Learned estimates of DFT results for known or invented materials (not calculations).

When a BaGe/6H-SiC(0001) Schottky contact is calculated with ML-r²SCAN, the interfacial energy σ is 1.89 J m-2.
We ran ML-r2SCAN+rVV10 with HSE06 band edges on Li_Sr in SrIn₂Se₄ (#70) (growth conditions most conducive to defect formation) (remark: further charges may be stable) and found that its defect formation energy at mid-gap is 0.73 eV.
When Mg₃ZnTe₄ (#31) is calculated with ML-r2SCANh, the εs is 7.8.
When the (112) surface of Cs3MnO2F2 (Immm) is calculated with ML-r2SCAN+rVV10, the surface energy γ is 0.37 J m-2.
We ran ML-r²SCAN on SrMg3Al8 (P3m1) and found that its B0 is 63 GPa.
When K₅Co₂S₄Br (#107) is calculated with ML-r²SCAN (remark: without LO-TO splitting), the maximum zone-center phonon frequency (no LO-TO splitting) is 320 cm-1.
We ran ML-r²SCAN on a (133)-oriented surface of Ca₂Ir₅B₄ (#69) and found that its surface energy γ is 2.00 J m-2.
When Ba₂CaTaO₆ (#143) is calculated with ML-r²SCAN, the ωp is 0.88 eV.